formula & space group & system & method & result \\
\hline
GaV2N & P63/mmc, hexagonal & (10-10) surface & ML-RPBE & DFT-RPBE adsorption energy E_ads of C 2.4 eV \\
ThMo3Te & Cm, monoclinic & (001) surface & ML-RPBE & DFT-RPBE adsorption energy E_ads of H -0.5 eV \\
K2Mo3S4 & R-3 & (01-12) surface & ML-RPBE & DFT-RPBE adsorption energy E_ads of N 1.4 eV \\
ScSbN & I4/mmm, tetragonal & (112) surface & an ML model of the study of adsorption in HSE06 (starting from r2SCAN's structures) & CO adsorption energy (HSE06) -0.7 eV \\
gadolinium oxide bromide (GdOBr) & P4/nmm, tetragonal & (001) surface & an ML model of the study of adsorption in HSE06+D4 (starting from r2SCAN's structures) & HSE06+D4 adsorption energy of nitrogen 3.0 eV \\
TaReB & Cmcm & (111) surface & an ML model of the study of adsorption in HSE06 (starting from r2SCAN+rVV10's structures) & CO adsorption energy (HSE06) -2.3 eV \\
Sr2SiTe2S2 & P21/m, monoclinic & (30-1) surface & an ML model of the study of adsorption in HSE06 (starting from r2SCAN's structures) & HSE06-calculated oxygen adsorption energy ΔE_O 1.0 eV \\
TiVS2 & P63/mmc & (10-11) surface & ML-RPBE & DFT-RPBE adsorption energy E_ads of N -1.0 eV \\
InSm2Ge & P21/m, monoclinic & (10-1) surface & an ML model of the study of adsorption in HSE06+D4 (starting from r2SCAN+rVV10's structures) & energy of adsorption of CO from the D4-corrected HSE06 hybrid functional -1.3 eV \\
Al4Mo3VTi8 & Pmm2, orthorhombic & (001) surface & an ML model of the study of adsorption in HSE06+D4 (starting from r2SCAN's structures) & HSE06+D4 adsorption energy of hydrogen -1.3 eV \\
CrTiScAs3 & P-1, triclinic & (110) surface & an ML model of the study of adsorption in HSE06 (starting from r2SCAN's structures) & HSE06-calculated sulfur adsorption energy ΔE_S -1.3 eV \\
GaLi3C3 & P-3m1, trigonal & (20-21) surface & an ML model of the study of adsorption in HSE06 (starting from r2SCAN's structures) & HSE06-calculated nitrogen adsorption energy ΔE_N 0.3 eV \\
ZrBi2CaS6 & P21/c, monoclinic & (101) surface & ML-RPBE & DFT-RPBE adsorption energy E_ads of N 1.6 eV \\
WPt2Ni5Co14Fe & P1, triclinic & (1-10) surface & ML-DFT-r2SCAN & r2SCAN Ead(NH3) -1.1 eV \\
SnCa4O5 & P21/m, monoclinic & (10-1) surface & an ML model of the study of adsorption in HSE06 (starting from r2SCAN's structures) & HSE06-calculated hydrogen adsorption energy ΔE_H 0.6 eV \\
Ga5SrO8 & F-43m, cubic & (111) surface & ML-RPBE & DFT-RPBE adsorption energy E_ads of O 1.1 eV \\
InScBa & P4/nmm, tetragonal & (001) surface & an ML model of the study of adsorption in HSE06+D4 (starting from r2SCAN's structures) & energy of adsorption of CH3 from the D4-corrected HSE06 hybrid functional 0.7 eV \\
Zr3Fe4La4 & Immm & (001) surface & ML-RPBE & DFT-RPBE adsorption energy E_ads of O -2.7 eV \\
MoLa2O5 & I4/m, tetragonal & (211) surface & an ML model of the study of adsorption in HSE06 (starting from r2SCAN's structures) & HSE06-calculated hydrogen adsorption energy ΔE_H -0.3 eV \\
Zr3Co2Zn3 & P4/mmm & (001) surface & ML-DFT-r2SCAN & r2SCAN Ead(NH3) -0.9 eV \\
Sn2AgPtSc2 & P3m1, trigonal & (10-12) surface & ML-RPBE & DFT-RPBE adsorption energy E_ads of O -1.8 eV \\
Pd4YBa3 & P21/m, monoclinic & (20-1) surface & an ML model of the study of adsorption in HSE06 (starting from r2SCAN's structures) & OH adsorption energy (HSE06) -1.7 eV \\
Al4Ga2O9 & P-1 & (011) surface & ML-RPBE & DFT-RPBE adsorption energy E_ads of Cl 0.6 eV \\
Ti2AsC & Cmcm, orthorhombic & (130) surface & ML-DFT-r2SCAN & DFT-r2SCAN adsorption energy of atomic chlorine -1.8 eV \\